# Learned estimates of DFT results

When monoclinic KCa₃TaTlRuO₉ in C2, No. 5 is calculated with ML-r2SCAN, the highest electromechanical coupling k² in the thickness-shear mode is 2.2 %. When monoclinic Sr₆Ga₆Ge₅N₁₁ in C2, No. 5 is calculated with ML-r2SCAN, the volumetric mass density is 5.26 g/cm^3. When monoclinic C₁₆H₁₇N in P2₁, No. 4 is calculated with ML-r²SCAN+rVV10 shifted to the HSE06 gap, the Abbe number V_d is 21.9. We ran ML-r2SCAN on LaTi4Cu in P-6m2 and found that its spin polarisation P(E_F) is -2 %. We ran ML-r2SCAN on monoclinic Sc₂RhSn₂ in C2/m, No. 12 and found that its elastic stiffness C11 is 138 GPa. We ran ML-r²SCAN+rVV10 on trigonal Cr₃Se₂ in P31m, No. 157 and found that its volume-normalised absorption cross-section of a small spherical particle in water over 700–1350 nm is 6.82 μm²/μm³. When hexagonal Ru₁₂CO₃ in P6₃22, No. 182 is calculated with ML-r2SCAN, the −ε′/ε″ (633 nm) is 0.19. We ran ML-r²SCAN+rVV10 and HSE06 on triclinic PtB₂₆N₂₇ in P1, No. 1 and found that its total infrared intensity is 32552 km/mol.